Machine-learning estimates, not calculations

Compound  Symmetry  Case  Functional  Remark  Result
wurtzite GaN  P63mc  Cd on Ga's site next to Ta on Ga's site  ML-hybrid DFT (HSE06)  shallow levels aren't counted  trap level E_t − E_v (1+/0) 2.94 eV
alpha-Al2O3  R-3c  S on O's site next to Ti on Al's site  ML-estimated hybrid DFT (HSE06)  shallow levels aren't counted  trap level E_t − E_v (5+/3+) 0.17 eV